These calculated values have been blurred a little, so none is exact

approximate HSE06 predicts that carbon substituting for oxygen beside a carbon atom occupying an oxygen site in α-quartz SiO2 (P3221) (remark: C_O–C_O(-2) has rearranged away from the named sites; C_O–C_O(-4) may not be converged) has an energy of the -2/-4 transition below the conduction band bottom of -0.26 eV.
approximate HSE06 gives C on P's site next to P on In's site in zinc-blende InP a ε(0/-1) measured down from the conduction band edge of 0.47 eV.
approximate HSE06 gives Sr at a site normally held by Hf with N at a site normally held by O as its nearest neighbour in monoclinic HfO2 (P21/c) a transition level below conduction band (-1/-3) of 3.09 eV.
approximate HSE06 gives the Al_B substitutional defect adjacent to a single N vacancy in bulk hexagonal BN (remark: Al_B–v_N(-1) has rearranged away from the named sites) an energy of the 0/-1 transition below the conduction band bottom of 1.68 eV.
approximate HSE06 predicts that Al substituting for Zr paired with substitutional N on the O sublattice in monoclinic ZrO2 (remark: Al_Zr–N_O(+6) has rearranged away from the named sites; Al_Zr–N_O(+6) may not be converged; Al_Zr–N_O(+4) has rearranged away from the named sites) has a CBM-referenced depth of ε(+6/+4) of 4.57 eV.